{"formula": "iron monoantimonide", "sg": "Pm-3m, #221", "case": "(211) face", "xc": "ML-r²SCAN", "surface energy per unit area [J m-2]": 0.3}
{"formula": "Cs24Rb3Al3Au3O7", "sg": "C2, #5", "case": "Vac(O) migration, path: the easiest", "xc": "ML-r²SCAN+U on a learned potential's paths", "diffusion barrier [eV]": 1.3}
{"formula": "Sr3Al3TaGe2O14", "sg": "P321", "xc": "ML-r²SCAN", "remark": "without LO-TO splitting", "highest-frequency Γ mode without LO–TO splitting [cm^-1]": 905}
{"formula": "I4/mcm Pt3Ge(211) on Immm Na2PtO2(011)", "xc": "ML-r²SCAN+rVV10 with HSE06 band edges", "remark": "this method failed a lab check", "electron Schottky barrier [eV]": 2.1}
{"formula": "cubic LiCl(100)/tetragonal BaTiO3(110), lattice match 4", "xc": "ML-r²SCAN+rVV10", "remark": "this method failed a lab check", "interfacial work of separation [J m-2]": 0.7}
{"formula": "BaPdF4", "sg": "I4/mcm, #140", "xc": "ML-HSE06, on the structure from r²SCAN+rVV10", "ion-clamped dielectric constant from the HSE06 hybrid functional": 2.4}
{"formula": "PbBiTeI3", "sg": "P-4m2, #115", "xc": "ML-r²SCAN+rVV10", "hole eff. mass [m₀]": 1.0}
{"formula": "Zn4Be3Si3O13", "sg": "P-43n, #218", "xc": "ML-r²SCAN, quasi-harmonic to first order", "mean linear thermal expansion coefficient at 300 K from r2SCAN [10⁻⁶/K]": 3}
{"formula": "CsRh9AgGeSb2", "sg": "Amm2, #38", "xc": "ML-r²SCAN", "electron-phonon resistivity at 300 K [μΩ-cm]": 53}
{"formula": "Y3Pt8Ga3", "sg": "C2/m, #12", "case": "(001) face", "xc": "ML-r²SCAN+rVV10", "surface energy per unit area [J m-2]": 1.6}
{"formula": "SiSn(AsO4)2", "sg": "C2/m, #12", "xc": "ML-HSE06", "high-frequency dielectric constant ε∞": 3.4}
{"formula": "Ag32O16N15HSe8", "sg": "P1, #1", "xc": "ML-r²SCANh", "estimated energy band gap [eV]": 1.4}